Rough figures, taken from calculations and perturbed at random.

What does approximate HSE give for the (-1/-3) charge transition level above the VBM of the Ga-Mg pair (Ga(Al)–Mg(Al)) in corundum (Al2O3) (remark: some electrons of Ga_Al–Mg_Al(-3) may be the host's own)? 7.92 eV.
Approximate PBE0 | Ge on Y's site next to a vacancy of O in cubic Y2O3 (Ia-3) | (-1/-2) charge transition level above the VBM | 5.48 eV
For the acceptor ionization energy (0/-1) of N on O's site in cubic Y2O3 (Ia-3), approximate r²SCAN yields about 1.49 eV.
The approximate HSE functional places the (+2/+1) charge transition level above the VBM for the Si-N pair (Si(Al)–N(i)) in wurtzite AlN (P6_3mc, No. 186) at 1.47 eV.
With approximate r²SCAN, the (+1/0) charge transition level above the VBM for C on O's site next to Mg on Al's site in alpha-Al2O3 (R-3c) is 2.4 eV.
We consider the Bi-Bi pair (Bi(Ge)–Bi(Ge)) in α-Ge, for which the approximate HSE (+2/0) charge transition level above the VBM is 0.3 eV.
